ML-r2SCAN gives orthorhombic Ba₃Pd₂In₃ in No. 63 an interband ε2 (0.5 eV) of 67.
ML-r2SCAN predicts that hexagonal Sc₆ZnGe₂ in No. 189 has an interband ε2 (0.5 eV) of 30.0.
ML-r2SCAN predicts that cubic ZnGa₄Co₁₁Ru₂ in No. 224 has an interband ε2 (0.5 eV) of 69.
ML-r2SCAN gives cubic Li₈Sn₃Ir₂Pt₃Au₆ in No. 216 an interband ε2 (0.5 eV) of 87.
ML-r2SCAN gives Sc20Ga3Fe6SnPd18 in Immm an interband ε2 (0.5 eV) of 79.
ML-r2SCAN predicts that tetragonal SrCu₃Zn₉ in No. 99 has an interband ε2 (0.5 eV) of 138.
ML-r2SCAN predicts that monoclinic ZnIn₅Ga₄ in No. 12 has an interband ε2 (0.5 eV) of 212.
ML-r2SCAN gives cubic MgLa₇ in No. 225 an interband ε2 (0.5 eV) of 130.
ML-r2SCAN predicts that hexagonal MgInAu₅ in No. 174 has an interband ε2 (0.5 eV) of 87.
ML-r2SCAN gives hexagonal LaY₇Mg₈Ag₈ in No. 189 an interband ε2 (0.5 eV) of 104.
ML-r2SCAN gives tetragonal Ba₂Sc₄InSn₃ in No. 115 an interband ε2 (0.5 eV) of 23.5.
ML-r2SCAN predicts that hexagonal Dy₂PdSe₂ in No. 194 has an interband ε2 (0.5 eV) of 7.7.
ML-r2SCAN predicts that Ta3TiGa4Fe8C8 in Cmcm has an interband ε2 (0.5 eV) of 48.
ML-r2SCAN+U gives Cu3Ti4O12 in Im-3 an interband ε2 (0.5 eV) of 2.46.
ML-r2SCAN predicts that monoclinic Ba₂Sr₃Sc₅Sn₁₅ in No. 6 has an interband ε2 (0.5 eV) of 57.
ML-r2SCAN predicts that orthorhombic PdB in No. 62 has an interband ε2 (0.5 eV) of 24.2.